Estimates, from a fitted model

Columns: ML-estimated band gap [eV]; ML-estimated high-frequency dielectric constant; ML-estimated thermal conductivity k [W m⁻¹ K⁻¹]
SiPdSe3 = 1.58 8.2 4.62
K3Sb1.92Bi0.08Cl9 = 2.78 3.49 0.51
Ti0.2Ta0.8IrSb = 0.84 16.3 3.42
Hg(HS)2 = 2.99 4.78 1.22
Hg5GaCoTe8 [F-43m] = 0.53 12.7 0.54
CsZrSbTe2S2 = 1.03 8.9 0.58
Ca3.35Pr0.66Bi2.7Sb0.3 = 0.31 12.8 0.95
KPrRu2O6 = 0.34 8.4 3.63
La0.3Y0.7NbO4 [C2/c] = 4.47 4.48 2.65
Rb2MgP2WO10 [P1] = 3.56 2.91 1.72
Mn0.85Cr0.15S2 = 1.41 8.9 2.83
Cr0.15Ge0.85As2 = 0.73 14.2 3.36
CeB(SbO4)2 = 3.01 3.35 3.85
Sn2GeS4 = 1.93 8.1 1.08
Ba0.2Pb0.8S = 1.29 11.2 0.69
Li0.05K3.95SnO4 [P-1] = 3.47 2.67 1.49
BaIn2SnS6 = 2.14 5.8 0.84
Al1.88Ag0.12Se1.9 = 2.33 6.9 2.65
Rb1.75Cs0.25Te = 2.99 3.42 0.90
Cu0.04Ag1.96SiIn2Se6 = 1.70 7.0 0.61
Li2CuSn3O8 = 2.53 3.87 4.69
Ca0.6Cu5.4Ge6O24H12 = 3.56 3.05 3.46
Ce3AsS5Br2 = 2.30 5.3 0.91
Ti0.7Hf0.3Ag8S6 [Pna21] = 1.24 7.5 0.277
Al6Ge2Te5 = 1.45 9.4 3.86
K2CoSe2 = 2.01 3.93 1.54
CaFeTeO [Pnma] = 1.66 6.2 2.90
TlGeSe2 = 1.45 9.0 0.65
Ba5Au2O8 = 2.36 4.57 1.88
Ca2.94Sc0.06N2 = 1.72 5.3 3.66
Ag3PbSb3O7 = 2.41 5.5 0.76
CeSCl = 2.29 4.89 1.44